crystal  space group  case  theory  remark  result
TbTa3Mn16Al8In3  P-4m2  -  ML-DFT (r2SCAN)  -  plasma energy ħω_p 2.01 eV
amorphous SiO2/HfO2 with an oxide layer of 75% Sm and 25% Zr  -  -  ML-DFT (r2SCAN)  a learned potential made the glass; this method failed a lab check; the HfO2 is largely crystalline  threshold voltage shift -0.396 V
t-ZrO2(001) on a copper gallium sulfide (110) substrate  -  -  ML-r2SCAN+rVV10 with HSE06 band edges  -  VBM of ZrO2 relative to CuGaS2 -3.20 eV
Heusler MgPd2In  -  In and Mg on each other's sites, charge: 0  ML-DFT (r2SCAN)  -  energy cost of swapping two nearby atoms 0.52 eV
K2 Li1 Nb1 Se4  Fddd, #70  -  ML-r2SCAN+rVV10  without LO-TO splitting  top zone-centre optical mode 398 1/cm
As8 Cr1 In7  F-43m, #216  -  ML-r2SCAN+rVV10  -  mean linear CTE at 300 K 5.0 10⁻⁶/K
Fe1 Mg24 Ni7 O32  Pm-3m, #221  -  ML-r2SCAN+U and HSE06  -  optical dielectric constant 3.43
Cs3 I1 S1  P42/nmc, #137  -  ML-DFT (r2SCAN)  -  E_f -1.41 eV/atom
Pd1 Tm1 Zn1  Pnma, #62  (100) facet  ML-DFT (r2SCAN)  -  electron work function 2.98 eV
LiLuO2  Pnma  -  ML-DFT (r2SCAN)  -  incompressibility 120 GPa
In3 Mo1 Pd12  P4/mmm, #123  -  ML-DFT (r2SCAN)  -  plasma energy ħω_p 2.75 eV
strontium stannate (010)/Ca3PAs(100) (Pm-3m) junction  -  -  ML-r2SCAN+rVV10  this method failed a lab check  W_sep 2.26 J/m2
Cl1 H1 O6 Rb2 Ta2  P21/m, #11  -  ML-r2SCAN+rVV10  -  average electron effective mass 1.34 m_e
V5Si3  I4/mcm  (102) surface  ML-DFT (r2SCAN)  -  electron work function 4.34 eV
magnesium(0001) coating on lithium niobate-structured lithium tantalate (11−20)  -  -  ML-r2SCAN+rVV10  this method failed a lab check  W_sep 1.04 J/m2
Al1 Na2 Sb6  P42/mnm, #136  neutral Na vacancy defect (VNa), Na-rich conditions  ML-DFT (r2SCAN)  -  energy of formation 1.73 eV
CuPd(110) coating on fluorite-structured barium fluoride (111)  -  -  ML-r2SCAN+rVV10 with HSE06 band edges  -  n-SBH 3.82 eV
Yb3Mg3NpNi3H15  P213  -  ML-DFT (r2SCAN)  -  average electron effective mass 3.2 m_e
Hg2 O4 Ti1  P21/c, #14  -  ML-r2SCAN+rVV10  -  hole mass 2.05 m_e
Bi1 F11 Sr2 Zn2  P2/c, #13  (111) facet, from the bulk band edges  ML-DFT (r2SCAN)  -  ionization potential 7.64 eV
ZrGe on CdSe(000-1)  -  -  ML-r2SCAN with HSE06 band edges  this method failed a lab check  n-SBH 0.09 eV
boron phosphide (001)/ZrIr2 interface  -  -  ML-r2SCAN with HSE06 band edges  this method failed a lab check  n-SBH 1.04 eV
Mg2CdZn2Se5  Imm2  (100) surface, from the bulk band edges  ML-hybrid DFT (HSE06)  -  ionization potential 6.37 eV
O11 Ta2 Te2  C2/c, #15  F on the O site (FO), at the chemical potential limit most favorable to the defect  ML-r2SCAN with HSE06 band edges  further charges may be stable  formation energy with the Fermi level at midgap -0.02 eV
ordered CuGaTe1.5S0.5  C2, #5  vanadium on the Cu site  ML-DD-RSH-CAM  further charges may be stable  (0/+1) CTL above the VBM 1.58 eV
barium titanate/lanthanum scandate heterojunction on a (001) K0.5Ag0.5Ta0.75Sb0.25O3 substrate  -  -  an ML model of a dielectric-dependent hybrid + SOC  this method failed a lab check  CBM of LaScO3 relative to BaTiO3 2.81 eV
Co3 Pd3 Zn1  P312, #149  -  ML-DFT (r2SCAN)  -  plasma energy ħω_p 5.21 eV
Po1 S2  C2/m, #12  -  ML-r2SCAN and r2SCAN+rVV10  -  ε(0) 45.1
Dy6 In3 O17 Rb1  Pc, #7  -  ML-hybrid DFT (HSE06)  -  optical dielectric constant 3.61
Ag1 In1 Se4 Sn1  I-4, #82  -  ML-DFT (r2SCAN)  without LO-TO splitting  top zone-centre optical mode 230 1/cm
ScZrSnC  Cm  -  ML-DFT (r2SCAN)  without LO-TO splitting  top zone-centre optical mode 560 1/cm
SrZr0.5Ti0.5O3/SrZrO3 on YSc0.25In0.75O3(001)  -  -  an ML model of a dielectric-dependent hybrid + SOC  this method failed a lab check  CBM of SrZrO3 relative to SrZr0.5Ti0.5O3 0.99 eV